Estimates, from a fitted model

# ML-estimated band gap [electron volts]; ML-estimated formation enthalpy [eV/atom]; ML-estimated Debye temperature θ_D [K]; ML-estimated bulk modulus [GPa]
AgBi₃Se₅ 0.38 -0.29 158 48.2
HgGa4S7 3.01 -0.8 264 47.0
CaIrTeO₆ 1.08 -1.7 367 100
TaTl₂KS₄ 2.44 -0.9 131 20.5
NiO₀.₉₆S₀.₀₄ 3.50 -1.2 585 187
SmMg₃N₃ 2.60 -1.2 569 119
Sn4P4Ru 0.81 -0.30 326 81
Tb₃GaIr₃S₁₂ 1.36 -1.3 293 96
ZnCuZrS₄ 1.25 -1.2 313 81
MgSiPdO₅ 2.41 -2.2 555 121
Pb₁.₈Ba₀.₂Ti₄O₉F₂ 3.06 -2.9 406 113
SrCe₂S₄ 2.10 -2.5 285 66
CuSbSO 1.48 -0.74 299 69
Ag₀.₉VTe₄Cu₂.₁ (P4̄3m, no. 215) 0.60 -0.25 180 29.1
MgHgSiSe4 2.31 -0.73 202 41.1
NbBr₂O 1.49 -1.8 200 28.7